Values estimated by a neural network for known or invented materials (not simulated directly)

| compound | space group | method | result |
|---|---|---|---|
| Zn₂PtPd₉ | P4/mmm, no. 123 | ML-r2SCAN meta-GGA | plasma frequency 4.4 eV |
| AuPtGe₃ | C2/m, no. 12 | ML-r2SCAN meta-GGA | plasma frequency 4.5 eV |
| LaYAl2Ga3Ni2 | Cmce | ML-r2SCAN meta-GGA | plasma frequency 3.5 eV |
| Ga₂CoZr₆ | P6̄2m, no. 189 | ML-r2SCAN meta-GGA | plasma frequency 3.5 eV |
| Zn₁₆MgHf₂ | R3m, no. 160 | ML-r2SCAN meta-GGA | plasma frequency 4.0 eV |
| CuSmSi | P6₃/mmc, no. 194 | ML-r2SCAN meta-GGA | plasma frequency 2.8 eV |
| Pd₂ScMg | P4/mmm, no. 123 | ML-r2SCAN meta-GGA | plasma energy in r2SCAN 6.4 eV |
| CoBaSb₂ | Cmcm, no. 63 | ML-r2SCAN meta-GGA | plasma frequency 2.5 eV |
| Bi₈Nb₃Zr₃Na | Cmm2, no. 35 | ML-r2SCAN meta-GGA | plasma frequency 2.6 eV |
| Al₆Zn₆Na | Immm, no. 71 | ML-r2SCAN, from the Fermi surface | mean plasma frequency 6.4 eV |
| Ga₄LaBa | P6/mmm, no. 191 | ML-r2SCAN meta-GGA | plasma frequency 2.8 eV |
| YCs₆S₄ | Cm, no. 8 | ML-r2SCAN+rVV10 | plasma frequency 0.6 eV |
| OsTiBa₂O₆ | P3̄m1, no. 164 | ML-r2SCAN+U | plasma frequency 1.1 eV |
| Ca4Pd2ZnIn | R-3m | ML-r2SCAN meta-GGA | plasma frequency 4.8 eV |
| AgIr₂HfMg₂ | P3̄m1, no. 164 | ML-r2SCAN meta-GGA | plasma energy in r2SCAN 4.6 eV |
| Pd₃Ga₉La₂Sr₂Ba₆ | P6₃mc, no. 186 | ML-r2SCAN meta-GGA | plasma frequency 1.6 eV |
| Sn₅Ni₆Y₃ | Immm, no. 71 | ML-r2SCAN meta-GGA | plasma frequency 3.1 eV |
| C14 Laves phase Ru₂Zr | - | ML-r2SCAN, from the Fermi surface | mean plasma frequency 2.9 eV |
| Au₃SrSi₂ | C2/m, no. 12 | ML-r2SCAN meta-GGA | plasma frequency 4.0 eV |
| Bi₂GaAs | R3̄m, no. 166 | ML-r2SCAN+rVV10 | plasma frequency 8.0 eV |
| CuRh₃Y₂ | R3̄m, no. 166 | ML-r2SCAN meta-GGA | plasma frequency 3.8 eV |
| In₁₅ZnTlTi₆Nd | Pmn2₁, no. 31 | ML-r2SCAN meta-GGA | plasma frequency 2.3 eV |
| InY₄As₂Se | P2/m, no. 10 | ML-r2SCAN+rVV10 | plasma frequency 2.9 eV |
| Bi₁₂SnGa₃Zn₄Rb₁₆ | Cm, no. 8 | ML-r2SCAN+rVV10 | plasma frequency 0.8 eV |